Surrogate-model predictions

monoclinic NbSe3 (001) deposited on orthorhombic Sr3GeO (001)
functional: surrogate r2SCAN+rVV10
remark: this method failed a lab check: work of separation
W_sep: 1.5 J/m²

Mo (110)/ZnGa2O4 (001) (spinel structure) interface
functional: surrogate r2SCAN+rVV10
remark: this method failed a lab check: a work of adhesion's change between two substrates
W_sep: 1.8 J/m²

Al (001)/BaO (001) (rock salt structure) interface
functional: surrogate r2SCAN+rVV10
remark: this method failed a lab check: a work of adhesion's change between two substrates
W_sep: 1.1 J/m²

tetragonal PaAs2 (001) deposited on orthorhombic BaSiO3 (001)
functional: surrogate r2SCAN+rVV10
remark: this method failed a lab check: work of separation
W_sep: 0.6 J/m²